Machine-learning estimates, not calculations

Within estimated r²SCAN+rVV10, the orthorhombic YSi(001)/orthorhombic CaTiO$_3$(010) interface (remark: this method failed a lab check: work of separation) is found to have an interface separation energy of 1.9 J m-2. Within estimated r²SCAN+rVV10, Pnnm RuSb2(010) on F-43m GaSb(100) is found to have an interface separation energy of 1.2 J m-2. the hexagonal NbSi$_2$(10$\bar{1}$0)/tetragonal ZrAl$_3$(001) interface was studied in estimated r²SCAN+rVV10, where its interface separation energy equals 2.9 J m-2. the cubic LaP(100)/cubic CoO(100) interface was studied in estimated r²SCAN+rVV10, where its interface separation energy equals 1 J m-2. the monoclinic Ba$_2$TiO$_4$(001)/rhombohedral NaLuS$_2$(10$\bar{1}$4) interface was studied in estimated r²SCAN+rVV10, where its interface separation energy equals 1.1 J m-2. the face-centered cubic Al(110)/tetragonal BiOI(001) interface was studied in estimated r²SCAN+rVV10 (remark: this method failed a lab check: work of separation), where its interface separation energy equals 0.3 J m-2. the orthorhombic IrSi(011)/cubic LuRh$_2$(100) interface was studied in estimated r²SCAN+rVV10, where its interface separation energy equals 3.7 J m-2. the cubic ScS(100)/cubic LuMg(100) interface was studied in estimated r²SCAN+rVV10, where its interface separation energy equals 2.2 J m-2. the hexagonal WS$_2$(0001)/cubic GaP(100) interface was studied in estimated r²SCAN+rVV10, where its interface separation energy equals 0.3 J m-2. Within estimated r²SCAN+rVV10, the A15 Nb$_3$Au(111)/hexagonal Ru(0001) interface is found to have an interface separation energy of 4.9 J m-2. the interface between Rh(111) and TaN(001) (rock salt type) was studied in estimated r²SCAN+rVV10 (remark: this method has passed no lab check, and failed one on pairs that react), where its work of interfacial separation per unit area equals 4.6 J m-2. R-3m MoB2(10-11) on Pm-3m ScAl3(100) was studied in estimated r²SCAN+rVV10, where its interface separation energy equals 3.6 J m-2. I41/amd WB(112) on Fm-3m ThSe(100) was studied in estimated r²SCAN+rVV10, where its interface separation energy equals 2.4 J m-2. Within estimated r²SCAN+rVV10, Ir(111) on Mo-ended MoB2(0001) (rhombohedral MoB2 structure) (remark: this method has passed no lab check, and failed one on pairs that react) is found to have a work of interfacial separation per unit area of 5.5 J m-2. the hexagonal Al$_5$C$_3$N(0001)/tetragonal LaOF(001) interface was studied in estimated r²SCAN+rVV10, where its interface separation energy equals 1.2 J m-2. the trigonal Sb$_2$Te(0001)/rhombohedral Bi$_2$Te$_2$Se(0001) interface was studied in estimated r²SCAN+rVV10 (remark: this method failed a lab check: work of separation), where its interface separation energy equals 0.4 J m-2. Within estimated r²SCAN+rVV10, the full-Heusler Co$_2$FeAl(100)/cubic Ir(111) interface is found to have an interface separation energy of 5.1 J m-2. Within estimated r²SCAN+rVV10, the 3C-Ag(100)/rhombohedral Ni$_3$Se$_2$(01$\bar{1}$2) interface is found to have an interface separation energy of 0.9 J m-2. R-3c Ni3C(01-12) on I4/mcm Zr2Ni(110) was studied in estimated r²SCAN+rVV10, where its interface separation energy equals 5 J m-2. Within estimated r²SCAN+rVV10, the cubic Mg$_2$Si(111)/cubic AlAs(110) interface is found to have an interface separation energy of 0.8 J m-2. P21/c MoO2(010) on I4/mmm Ba2ZnN2(001) was studied in estimated r²SCAN+rVV10 (remark: this method failed a lab check: work of separation), where its interface separation energy equals 1.5 J m-2. the tetragonal Hf$_2$Si(001)/fcc Cu(111) interface was studied in estimated r²SCAN+rVV10, where its interface separation energy equals 3.7 J m-2. Within estimated r²SCAN+rVV10, Pm-3m RuAl(100) on Fm-3m CaTe(100) (remark: this method failed a lab check: work of separation) is found to have an interface separation energy of 2 J m-2. the body-centered cubic Na(111)/cubic AuZn(111) interface was studied in estimated r²SCAN+rVV10, where its interface separation energy equals 1.6 J m-2.